Estimates for ideal, clean interfaces

* bcc Ta(111)/rutile RuO<sub>2</sub>(100) junction: estimated r2SCAN+rVV10 separation work 6 J/m²
* hexagonal Tm(10-10)/cubic CoGa(111) junction: estimated r2SCAN+rVV10 separation work 4.1 J/m²
* Im-3m Ta(110) on Fm-3m NaF(100): estimated r2SCAN+rVV10 (remark: this method failed a lab check: work of separation) separation work 0.5 J/m²
* hexagonal YCu<sub>5</sub>(11-21)/monoclinic Sc<sub>2</sub>Si<sub>2</sub>O<sub>7</sub>(110) junction: estimated r2SCAN+rVV10 (remark: this method failed a lab check: work of separation) separation work 1.1 J/m²
* F-43m ErAuSn(110) on I-42d ZnSnAs2(110): estimated r2SCAN+rVV10 separation work 1.6 J/m²
* P4/nmm HfSiS(001) on R-3c Zr3O(10-11): estimated r2SCAN+rVV10 separation work 1.7 J/m²
* cubic MgSe(100)/orthorhombic Ba<sub>3</sub>P<sub>4</sub>(110) junction: estimated r2SCAN+rVV10 separation work 0.5 J/m²
* hexagonal GaN(11-20)/tetragonal MgAs<sub>4</sub>(101) junction: estimated r2SCAN+rVV10 separation work 1 J/m²
* rhombohedral InF<sub>3</sub>(11-20)/rhombohedral MgAl<sub>2</sub>Se<sub>4</sub>(0001) junction: estimated r2SCAN+rVV10 separation work 0.3 J/m²
* rock-salt ThP(100)/monoclinic As<sub>2</sub>Se<sub>3</sub>(010) junction: estimated r2SCAN+rVV10 (remark: this method failed a lab check: work of separation) separation work 0.8 J/m²
* I4/mmm Y2BiO2(101) on R-3m Ba2PCl(0001): estimated r2SCAN+rVV10 (remark: this method failed a lab check: work of separation) separation work 0.5 J/m²
* tetragonal Nb<sub>3</sub>B<sub>2</sub>(100)/hexagonal TiSe(10-10) junction: estimated r2SCAN+rVV10 separation work 2.2 J/m²
* hexagonal Zr(10-10)/rock-salt HoAs(100) junction: estimated r2SCAN+rVV10 separation work 2.2 J/m²
* hexagonal MgTe(10-10)/orthorhombic BaSi<sub>2</sub>O<sub>5</sub>(100) junction: estimated r2SCAN+rVV10 separation work 0.8 J/m²
* Na(110) in contact with orthorhombic perovskite-structured SrSnO<sub>3</sub>(001): estimated r2SCAN+rVV10 (remark: this method failed a lab check: a work of adhesion's change between two substrates) ideal work of separation (W<sub>sep</sub>) 1.7 J/m²
* Im-3m Cr(111) on R-3m RbSmO2(0001): estimated r2SCAN+rVV10 (remark: this method failed a lab check: work of separation) separation work 0.4 J/m²
* Pm-3m ZrRh3(110) on Pm-3m HfIr3(111): estimated r2SCAN+rVV10 separation work 4.6 J/m²
* fcc Th(100)/cubic LaSn<sub>3</sub>(111) junction: estimated r2SCAN+rVV10 separation work 2.1 J/m²
* orthorhombic LaRh(001)/cubic RuAl(111) junction: estimated r2SCAN+rVV10 separation work 3.7 J/m²
* cubic HfB<sub>12</sub>(100)/cubic ZnS(100) junction: estimated r2SCAN+rVV10 (remark: this method failed a lab check: work of separation) separation work 1.6 J/m²
* hexagonal Hf(10-11)/monoclinic Pt<sub>3</sub>Si(110) junction: estimated r2SCAN+rVV10 separation work 5.1 J/m²
* trigonal Ta<sub>2</sub>C(10-10)/cubic RbCaF<sub>3</sub>(100) junction: estimated r2SCAN+rVV10 (remark: this method failed a lab check: work of separation) separation work 1.5 J/m²
* Pu2C3-type Y<sub>2</sub>C<sub>3</sub>(110)/trigonal Zr<sub>5</sub>Te<sub>6</sub>(10-11) junction: estimated r2SCAN+rVV10 separation work 1.4 J/m²
* cubic RbH(110)/cubic CaS(100) junction: estimated r2SCAN+rVV10 separation work 0.4 J/m²
* cubic V<sub>3</sub>Si(100)/cubic AuZn(110) junction: estimated r2SCAN+rVV10 separation work 3.1 J/m²
* orthorhombic MgB<sub>4</sub>(100)/tetragonal GeO<sub>2</sub>(100) junction: estimated r2SCAN+rVV10 separation work 1.4 J/m²
* tetragonal MoSi<sub>2</sub>(101)/orthorhombic V<sub>2</sub>MoO<sub>8</sub>(010) junction: estimated r2SCAN+rVV10 (remark: this method failed a lab check: work of separation) separation work 2.1 J/m²
* β′-TaRu(111)/AuCu3-type TmIn<sub>3</sub>(110) junction: estimated r2SCAN+rVV10 separation work 3.4 J/m²
* R3m MoS2(0001) on P63mc InN(11-20): estimated r2SCAN+rVV10 separation work 0.5 J/m²
* fcc Cu(100)/hexagonal MoC(11-20) junction: estimated r2SCAN+rVV10 separation work 3.4 J/m²
* spinel MgSc<sub>2</sub>S<sub>4</sub>(100)/rock-salt KI(100) junction: estimated r2SCAN+rVV10 separation work 0.3 J/m²
* fcc Pt(100)/cubic SnF<sub>3</sub>(100) junction: estimated r2SCAN+rVV10 (remark: this method failed a lab check: work of separation) separation work 0.5 J/m²